Estimates, from a fitted model

# ML-estimated energy gap [eV]; ML-estimated atomic volume [Å³]; ML-estimated thermal conductivity [W/(cm K)]
CaGd2Ti3S10 (calcium gadolinium titanium sulfide) | 0.9, 20, 0.0082
Sr2FeOsO6 (strontium iron osmium oxide) | 1.1, 12.2, 0.0382
Cd2InAgS4 (cadmium indium silver sulfide) | 1.9, 25, 0.0200
LiEu0.7Ba0.3H3 (lithium europium barium hydride) | 1.8, 11.8, 0.0323
Nd2SbF2Cl | 1.3, 21, 0.0171
BaTa4O11 (barium tantalum oxide) | 4.1, 13.2, 0.0248
KScSe1.25S0.75O6 | 5.3, 15.1, 0.0170
LiHo0.97Er0.03Sn2Se6 | 1.2, 25, 0.0076
O0.04S0.96 | 2.7, 26, 0.0178
GaF2.25Cl0.75 | 6.4, 14.5, 0.0474
La0.89Gd0.11H2.9 | 2.0, 11.3, 0.0325
Rb3FeBi2S6 (rubidium iron bismuth sulfide) | 1.1, 29, 0.0072
ZnO0.66Se0.34 | 2.4, 15.2, 0.070
In2GeSe [I-42d] | 0.51, 29, 0.0276
RbC0.03Ge0.97Cl3 | 3.8, 31, 0.0054
In6Se10Pb | 1.6, 27, 0.0076